Source of all values: a machine-learned model estimating the named method's output, not calculations or measurements. Some random noise has been added.

The table lists the ML-predicted r2SCAN+rVV10 relaxed separation work for the interface between CuPd(110) and ZnGa2O4(001) (spinel structure) containing 5.8e14 atoms/cm² of H (remark: this method failed a lab check: a work of adhesion's change between two substrates) as 1.1 J/m2.
The table lists the ML-predicted r2SCAN+rVV10 film-substrate work of separation (including relaxation, with the impurity remaining on the surface where it is more stable) for the Au(111)/rutile-type OsO2(110) interface after the addition of C impurities at 2.1e14 cm⁻² (remark: this method has passed no lab check, and failed one on pairs that react) as 1.15 J/m2.
For an interstitial Mn atom at the interface of W (bcc) on Ge(001) (remark: an idealized interface), the segregation energy (dopant energy at the best interface site minus that inside the semiconductor) expected from ML-predicted r2SCAN is about -2.05 eV.
The binding energy (energy released when two neutral defects form a neutral pair) obtained with ML-predicted HSE06 for the Ni_Al substitutional defect and one Na atom in an interstitial position side by side in rhombohedral LaAlO3 is 1.4 eV.
We report the ML-predicted HSE06 binding energy (drop in energy from two distant neutral defects to one neutral pair) for the nearest-neighbour configuration of one W atom in an interstitial position and one vanadium atom in place of a host Ge atom in germanium as about 2.2 eV.
Next is N on the Si sublattice at the Si(001) face beneath a layer of AuCu3 (relaxed from COD 9013496) (remark: an idealized interface), where ML-predicted r2SCAN puts the interfacial segregation energy at about -1.3 eV.
